ML estimates for known or invented materials.

Within ML-DFT-r2SCAN, the Ca-Pt-Al-Sn compound CaPtAlSn (Cmc2_1) is found to have a reflectivity (633 nm) of 49.2 %.
Nb3TlInS6 (R32) was studied in ML-DFT-r2SCAN, where its density of states at the Fermi energy equals 0.318 per eV per atom.
copper zinc arsenide (CuZnAs) (I-4m2) was studied in ML-DFT-r2SCAN, where its negative of the ratio of the real to the imaginary part of the permittivity at 633 nm equals 0.04.
BaCa3YAg2Ir (C2/m) was studied in ML-DFT-r2SCAN, where its absorptive part of the interband relative permittivity at 1.5 eV equals 15.7.
Within ML-r2SCAN+rVV10, sodium lithium indium chloride (Na2LiInCl6) (R-3m) is found to have a mh* (ab plane) of 3.3 mₑ.
potassium protactinium fluoride (K2PaF7) (C2/c) was studied in ML-r2SCAN shifted to the HSE06 gap, where its direct absorption onset at α = 1 μm⁻¹ equals 6.27 eV.
Within ML-DFT-r2SCAN, MnPd7O2 (I4/mmm) is found to have a dielectric loss factor ε″ at 633 nm wavelength of 18.6.
C14H6Dy2K2O18 (Pc) was studied in ML-r2SCAN+rVV10, where its stiffness coefficient c66 equals 19.8 GPa.
Within ML-DFT-r2SCAN, cerium thulium germanide (Ce6Tm23Ge) (Fm-3m) is found to have a wavelength of the reflectance dip of 543 nm.
Within ML-DFT-r2SCAN, In2AlO6 (C2/m) is found to have a stiffness coefficient c11 of 258 GPa.
radium vanadium oxide (Ra3V2O8) (R-3m) was studied in ML-r2SCAN, of the electrons alone, at long wavelengths, where its refractive index n equals 1.91.
the Ga-Sn compound Ga3Sn (P-4m2) was studied in ML-DFT-r2SCAN, where its lightness in the CIE L*a*b* color space equals 92.4.
Within ML-DFT-r2SCAN, Pb (Fm-3m) is found to have an absorptive part of the interband relative permittivity at 1.5 eV of 12.9.
Within ML-DFT-r2SCAN, the Fe-Zn-Sn compound Fe2ZnSn2 (R3m) is found to have an electronic density of states at the Fermi level N(EF) of 0.479 per eV per atom.
magnesium oxide (Mg6O11) (P-1) was studied in ML-r2SCAN+U, where its stiffness coefficient c66 equals 70.8 GPa.
strontium gallium protactinium oxide (SrGaPaO5) (C2/c) (at 300 kelvin) was studied in ML-DFT-r2SCAN, where its median phonon group velocity (heat-carrying modes) equals 2.41 km s⁻¹.